Crystal	Symmetry	Method	Remark	Highest optical phonon frequency at Γ [1/cm]
In4TeO8	C2/c, no. 15	ML-r2SCAN	without LO-TO splitting	675
Ca2VO4F	P2_1/c, no. 14	ML-r2SCAN	without LO-TO splitting	923
CuMnF6	R-3	ML-r2SCAN+U	without LO-TO splitting	608
ThRu2P2 (thorium ruthenium phosphide)	C2/m, no. 12	ML-r2SCAN	without LO-TO splitting	407
Mo2OsRuO8 (molybdenum osmium ruthenium oxide)	I4_1/amd, no. 141	ML-r2SCAN+U	without LO-TO splitting	759
C12H12O6P2	P2_1/c, no. 14	ML-r2SCAN	without LO-TO splitting	3349
ZnMnGeO4	P4322	ML-r2SCAN+U	without LO-TO splitting	708
ordered AgSn0.5Ge0.5Te2	I-42m, no. 121	ML-r2SCAN+rVV10	without LO-TO splitting	198
Nb14O5	Pnma	ML-r2SCAN	without LO-TO splitting	548
MnZr2N3 (manganese zirconium nitride)	Immm, no. 71	ML-r2SCAN	without LO-TO splitting	634
ThNb7Si4C4	P4/mmm, no. 123	ML-r2SCAN	without LO-TO splitting	669
CsK4Pu2Os3Br15F4	P2/m, no. 10	ML-r2SCAN+U+rVV10	without LO-TO splitting	442
LaGeSbO6	I4_1/a, no. 88	ML-r2SCAN	without LO-TO splitting	749
La3Al2TiO9 (lanthanum aluminum titanium oxide)	C2/m, no. 12	ML-r2SCAN+U	without LO-TO splitting	774
Ba2Na2AlBS6	P2_1/m, no. 11	ML-r2SCAN+rVV10	without LO-TO splitting	775
K5Na2Mg6IO9	P-1, no. 2	ML-r2SCAN	without LO-TO splitting	659